Surrogate-model predictions

estimated HSE06 predicts that Se at a site normally held by O adjacent to As occupying one O site in polar orthorhombic HfO2 (remark: shallow levels aren't counted) has a transition level for +7/+5 relative to the VBM of 1.1 eV.

ML-HSE06 hybrid DFT gives Be replacing C next to vanadium replacing Si in 4H-silicon carbide (space group P6_3mc) a binding energy Eb for Fermi energy at the valence band edge (energy cost of separating the pair) of 0.81 eV.

ML-estimated HSE06 predicts that the 1NN complex of Zr at a site normally held by Ga with Na occupying one Ga site in zinc-blende GaAs (remark: shallow levels aren't counted) has a 0/-1 ionization level above the VBM of 0.07 eV.

ML-predicted HSE06 gives one Ta atom in place of a host Ga atom in the first coordination shell of La on the Ga sublattice in wurtzite GaN (remark: shallow levels aren't counted) a location of ε(+1/0) above the valence band edge of 2.97 eV.

ML-HSE06 gives Nb on In's site next to S on P's site in zinc-blende InP a binding energy (positive if they attract) (Nb_In(+1) + S_P(+1) → Nb_In–S_P(+2)) of -0.28 eV.

ML-predicted HSE06 predicts that interstitial F next to interstitial Li in fluorite CaF2 (remark: shallow levels aren't counted) has a transition level for +1/0 relative to the VBM of 1.3 eV.

ML-HSE06 gives a hydrogen atom at an interstitial site beside yttrium replacing an aluminum atom in θ-Al2O3 (space group C2/m) a reaction energy gain for Y_Al(0) + H_i(-1) → Y_Al–H_i(-1) of 0.42 eV.

estimated HSE06 predicts that a complex of a Ge_Si substitution and an extra, interstitial beryllium atom in β-Si3N4 (space group P63/m) has a fixed-charge binding energy (q = 0) of 1.53 eV.